Values estimated by a neural network for materials that may not exist.

1. Al0.0625Ga0.9375As0.4375Sb0.5625–In0.5Al0.5As0.0625P0.9375 heterointerface on InP(001): ML-HSE06 + spin-orbit coupling (remark: this method failed a lab check) conduction band step from the first layer to the second layer 0.07 eV
2. In0.1875Al0.8125Sb/Hg0.625Zn0.375Te on Cd0.375Mg0.625Te(110): ML-HSE06 + spin-orbit coupling (remark: this method failed a lab check) conduction band step from the first layer to the second layer -0.94 eV
3. InxAl1−xAs (x = 0.625)–InxAl1−xAs (x = 0.8125) heterointerface on InP(001): ML-HSE06 + spin-orbit coupling (remark: this method failed a lab check) conduction band step from the first layer to the second layer -0.26 eV
4. AlxGa1−xN (x = 0.625)–Mg0.3125Cd0.25Zn0.4375O heterointerface on ZnO(0001): ML-HSE06 + spin-orbit coupling (remark: this method failed a lab check) conduction band step from the first layer to the second layer -1.20 eV
5. GaAs0.5Sb0.5/In0.5Al0.5As0.5Sb0.5 on AlSb(001): ML-HSE06 + spin-orbit coupling (remark: this method failed a lab check) conduction band step from the first layer to the second layer 0.46 eV
6. GaAs1−xPx (x = 0.125)–Al0.6875Ga0.3125As0.5625P0.4375 heterointerface on GaAs(110): ML-HSE06 + spin-orbit coupling (remark: this method failed a lab check) conduction band step from the first layer to the second layer 0.10 eV
7. In0.25Al0.75P/In0.0625Al0.9375As0.25P0.75 on GaAs(001): ML-HSE06 + spin-orbit coupling (remark: this method failed a lab check) conduction band step from the first layer to the second layer -0.09 eV
8. AlAs1−xPx (x = 0.25)–AlSb heterointerface on GaSb(001): ML-HSE06 + spin-orbit coupling (remark: this method failed a lab check) conduction band step from the first layer to the second layer 0.80 eV
9. InxAl1−xAs (x = 0.1875)–InxAl1−xP (x = 0.0625) heterointerface on GaAs(001): ML-HSE06 + spin-orbit coupling (remark: this method failed a lab check) conduction band step from the first layer to the second layer -0.43 eV
10. GaAs1−xSbx (x = 0.5)–Al0.9375Ga0.0625As0.5Sb0.5 heterointerface on GaAs(001): ML-HSE06 + spin-orbit coupling (remark: this method failed a lab check) conduction band step from the first layer to the second layer -0.16 eV
11. InxGa1−xAs (x = 0.625)–ZnS1−xSex (x = 0.75) heterointerface on InP(110): ML-HSE06 + spin-orbit coupling (remark: this method failed a lab check) conduction band step from the first layer to the second layer 0.39 eV
12. ZnTe–InxAl1−xSb (x = 0.25) heterointerface on Al0.75Ga0.25Sb(001): ML-HSE06 + spin-orbit coupling (remark: this method failed a lab check) conduction band step from the first layer to the second layer -0.03 eV
13. Al0.75Ga0.25As0.75Sb0.25–InxAl1−xP (x = 0.75) heterointerface on GaAs(110): ML-HSE06 + spin-orbit coupling (remark: this method failed a lab check) conduction band step from the first layer to the second layer 0.06 eV
14. Ge–In0.5Al0.5As0.1875P0.8125 heterointerface on GaAs(001): ML-HSE06 + spin-orbit coupling (remark: this method failed a lab check) conduction band step from the first layer to the second layer 0.16 eV
15. Zn0.8125Cd0.1875S/In0.0625Al0.9375As on InP(001): ML-HSE06 + spin-orbit coupling (remark: this method failed a lab check) conduction band step from the first layer to the second layer 0.31 eV
16. In0.125Al0.875As0.0625P0.9375–In0.0625Al0.9375As0.3125P0.6875 heterointerface on AlAs0.9375P0.0625(001): ML-HSE06 + spin-orbit coupling (remark: this method failed a lab check) conduction band step from the first layer to the second layer 0.04 eV
17. In0.625Ga0.375As0.8125P0.1875–AlAs1−xSbx (x = 0.5) heterointerface on InP(001): ML-HSE06 + spin-orbit coupling (remark: this method failed a lab check) conduction band step from the first layer to the second layer 0.87 eV
18. InAs1−xPx (x = 0.0625)–Cd0.5625Mg0.4375S0.5Se0.5 heterointerface on ZnTe(001): ML-HSE06 + spin-orbit coupling (remark: this method failed a lab check) conduction band step from the first layer to the second layer 0.71 eV
19. In0.75Al0.25As/In0.375Ga0.625As0.875P0.125 on InP(001): ML-HSE06 + spin-orbit coupling (remark: this method failed a lab check) conduction band step from the first layer to the second layer -0.11 eV
20. In0.125Al0.0625Ga0.8125Sb–AlxGa1−xSb (x = 0.75) heterointerface on InP(001): ML-HSE06 + spin-orbit coupling (remark: this method failed a lab check) conduction band step from the first layer to the second layer 0.04 eV
21. HgxCd1−xTe (x = 0.5)–Hg0.375Cd0.625S0.3125Te0.6875 heterointerface on GaSb(110): ML-HSE06 + spin-orbit coupling (remark: this method failed a lab check) conduction band step from the first layer to the second layer -0.20 eV
22. AlAs1−xPx (x = 0.5625)–InxGa1−xP (x = 0.6875) heterointerface on GaAs(001): ML-HSE06 + spin-orbit coupling (remark: this method failed a lab check) conduction band step from the first layer to the second layer 0.10 eV
23. InAs1−xPx (x = 0.5)–In0.5Al0.5As0.0625P0.9375 heterointerface on InP(001): ML-HSE06 + spin-orbit coupling (remark: this method failed a lab check) conduction band step from the first layer to the second layer 0.58 eV
24. InAs0.1875P0.6875Sb0.125–InP1−xSbx (x = 0.6875) heterointerface on InP0.5625Sb0.4375(110): ML-HSE06 + spin-orbit coupling (remark: this method failed a lab check) conduction band step from the first layer to the second layer 0.37 eV
25. InxGa1−xAs (x = 0.5)–InxAl1−xAs (x = 0.875) heterointerface on InAs(001): ML-HSE06 + spin-orbit coupling (remark: this method failed a lab check) conduction band step from the first layer to the second layer 0.08 eV
26. In0.3125Al0.6875As/In0.8125Ga0.1875As0.625P0.375 on InP(001): ML-HSE06 + spin-orbit coupling (remark: this method failed a lab check) conduction band step from the first layer to the second layer -0.75 eV
27. Al0.5Ga0.5As0.0625Sb0.9375/InP on GaSb(001): ML-HSE06 + spin-orbit coupling (remark: this method failed a lab check) conduction band step from the first layer to the second layer -0.83 eV
28. Al0.5Ga0.5As0.6875Sb0.3125–InP heterointerface on AlAs0.5625Sb0.4375(001): ML-HSE06 + spin-orbit coupling (remark: this method failed a lab check) conduction band step from the first layer to the second layer -0.53 eV
29. InAs1−xPx (x = 0.8125)–Al0.875Ga0.125As0.6875Sb0.3125 heterointerface on GaAs(110): ML-HSE06 + spin-orbit coupling (remark: this method failed a lab check) conduction band step from the first layer to the second layer 0.27 eV
30. Ge1−xSnx (x = 0.09375)–GaAs heterointerface on GaAs(001): ML-HSE06 + spin-orbit coupling (remark: this method failed a lab check) conduction band step from the first layer to the second layer 0.09 eV
31. InxGa1−xP (x = 0.5)–HgxMg1−xS (x = 0.6875) heterointerface on GaSb(001): ML-HSE06 + spin-orbit coupling (remark: this method failed a lab check) conduction band step from the first layer to the second layer -0.55 eV
32. Si0.3125Ge0.6875/Si0.21875Ge0.78125 on Ge(110): ML-HSE06 + spin-orbit coupling (remark: this method failed a lab check) conduction band step from the first layer to the second layer 0.03 eV